{"formula": "film of NiSi2 on BAs(110)", "xc": "ML-r²SCAN", "interface energy per unit area [J/m^2]": 1.2}
{"formula": "amorphous Si28S12Se60", "xc": "ML-r²SCAN with HSE06's shift", "remark": "a learned potential made the glass; this method failed a lab check", "predicted Tauc band gap [eV]": 2.6}
{"formula": "C13H15FN2O3", "sg": "P-1", "xc": "ML-r²SCAN+rVV10", "electron effective mass m* [m_0]": 7}
{"formula": "YBiCr2O6", "sg": "R3", "xc": "ML-HSE06", "predicted Eg [eV]": 3.7}
{"formula": "Ca3GeO", "sg": "Pm-3m", "xc": "ML-r²SCAN", "average linear thermal expansion coefficient at 300 K [×10⁻⁶ K⁻¹]": 15}
{"formula": "Ni2SnVO6(111) surface", "sg": "P2_1/c", "case": "from the bulk band edges", "xc": "ML-HSE06", "ionization potential [eV]": 7.0}
{"formula": "B22P3S4", "sg": "P42", "xc": "ML-HSEsol", "predicted Eg [eV]": 3.3}
{"formula": "LiCrS2(0001) surface", "sg": "P6_3mc", "xc": "ML-r²SCAN+rVV10", "ionization potential [eV]": 3.0}
{"formula": "Mg2Si2As3P", "sg": "C2", "case": "Ti_As", "xc": "ML-r²SCAN with HSE06 band edges", "remark": "further charges may be stable", "(0/-1) CTL above the VBM [eV]": 1.3}
{"formula": "Ta2Ni on BeTe(001)", "xc": "ML-r²SCAN with HSE06 band edges", "remark": "this method failed a lab check", "Schottky barrier height for electrons [eV]": 2.1}
{"formula": "SrSn0.25Ti0.75O3/PbTiO3 heterostructure on a (001) SrTiO3 substrate", "xc": "an ML model of a dielectric-dependent hybrid + SOC", "remark": "this method failed a lab check", "conduction band offset ΔEc (positive if lower in the first layer) [eV]": -0.2}
{"formula": "CdAl10O16", "sg": "R3m", "case": "Cd_Al, growth conditions giving the lowest defect formation energy", "xc": "ML-r²SCAN with HSE06 band edges", "remark": "further charges may be stable", "E_form (EF at midgap) [eV]": 0.7}
{"formula": "CoSi2(111)/WS2(0001) contact", "xc": "ML-r²SCAN+rVV10 with HSE06 band edges", "remark": "this method failed a lab check", "Schottky barrier height for electrons [eV]": 1.1}
{"formula": "Fe3Ga4Al3", "sg": "Im-3m", "xc": "ML-PBEsol", "predicted Eg [eV]": 0.0}
{"formula": "Ba3Ca2Si2N6", "sg": "C2/c", "case": "interchange of one Ba atom and one Ca atom, charge: 0", "xc": "ML-r²SCAN", "energy required to interchange two atoms on nearby lattice sites [eV]": 1.0}
{"formula": "DyHO", "sg": "F-43m", "xc": "an ML model of an optimally tuned hybrid", "remark": "4f levels left out", "predicted Eg [eV]": 5.8}